In place of calculations or measurements, all entries below give a machine-learned model's estimate of what the named method would yield. Some random noise has been added.

When a film of Cu(111) on ZnTiO3(0001) (ilmenite type) with 1.1e15 nitrogen atoms per square centimetre at the interface (remark: this method failed a lab check: a work of adhesion's change between two substrates) is treated with surrogate r²SCAN+rVV10, the impurity-modified work of separation is 0.36 J m⁻².
The interfacial work of separation (both surfaces relaxed, impurity retained by the one that binds it more strongly) that surrogate r2SCAN meta-GGA assigns to an overlayer of Sn(100) on NbN(001) (rock salt type) with an amount of carbon equivalent to 0.70 ML at the buried interface (remark: not checked against measurements) is 0.3 J m⁻².
System: the sulfur-niobium pair (S_Si–Nb_i) in zinc-blende GeSi (compositionally ordered alloy); functional: surrogate HSE06 hybrid DFT; binding energy for neutral defects (> 0 is attractive): 1.43 eV.
Within surrogate r²SCAN+rVV10, the relaxed work of separation (impurity left on the energetically preferred surface) for Cr(110)/VN(110) (rock salt type) with hydrogen at a dose of 1.1e15 cm^-2 between film and substrate (remark: this method has passed no lab check, and failed one on pairs that react) comes to about 2.48 J m⁻².
The table lists the surrogate HSE06 hybrid DFT stepwise interstitial binding energy for the defect in diamond cubic Si (Fd-3m) made by adding a single ruthenium interstitial to a vacancy decorated with one Se on adjacent substitutional sites (remark: all defects neutral) as 3.3 eV.
With surrogate HSE06 hybrid DFT, the Eb (energy released on pairing) for neutral defects for F on C's site next to S on C's site in 3C-SiC (F-43m) is 1.7 eV.
As for the zinc-on-Ge substitution at the boundary between Ge(110) and a film of ZrC (remark: an idealized interface), the dopant segregation energy (positive if the dopant prefers the semiconductor interior to every interface site) with surrogate r2SCAN meta-GGA comes out at -1.24 eV.
Estimated dopant segregation energy for the Mo3Si (A15)/Ge(110) heterointerface hosting zirconium at an interstitial site (remark: an idealized interface) (surrogate r2SCAN meta-GGA): about -3.3 eV.
Next is an interstitial Pd atom adjacent to an interstitial vanadium atom in 2H-tungsten diselenide, where surrogate HSE06 hybrid DFT puts the binding energy E_b (energy cost of separating the pair) for neutral defects at about 0.3 eV.
For Mo(110)/LaAlO3(10-14) (rhombohedral perovskite type) with 2/3 ML of aluminum between film and substrate (remark: this method failed a lab check: a work of adhesion's change between two substrates), we find the surrogate r²SCAN+rVV10 work of adhesion (energy per area to part the interface into relaxed surfaces, leaving the impurity where the energy is lower) to be 1.8 J m⁻².
The value we adopt for the surrogate r2SCAN meta-GGA film-substrate work of separation (including relaxation, with the impurity remaining on the surface where it is more stable) of Cu(111) in contact with NaTaO3(010) (orthorhombic perovskite type) across an interface containing a sheet density of 2.2e14 chromium atoms per cm² (remark: not checked against measurements) is about 0.9 J m⁻².
[surrogate r2SCAN meta-GGA] The interface segregation energy for an interstitial iron atom placed at the GdSi (FeB type)-on-SiGe(100) interface (remark: an idealized interface) is -3.52 eV.
Within surrogate HSE06 hybrid DFT, the E_b for neutral defects (isolated defects minus complex) for a zinc vacancy defect next to a calcium-on-indium substitution in monoclinic IGZO (P2/m, ordered mixed crystal) comes to 0.0 eV.
With the surrogate r2SCAN meta-GGA functional, the dopant segregation energy (positive if the dopant prefers the semiconductor interior to every interface site) for an interface between TiGe2 (C54) and Si(111) containing one chlorine atom in an interstitial position (remark: an idealized interface) works out to -2.03 eV.
The surrogate r²SCAN+rVV10 number for the separation energy per unit area (after relaxation, impurity kept on the side that minimizes the energy) of the Al3Sc(111)/WSi2(001) (molybdenum disilicide type) interface with carbon at 4.9 atoms per nm² (remark: this method has passed no lab check, and failed one on pairs that react) is 2.8 J m⁻².
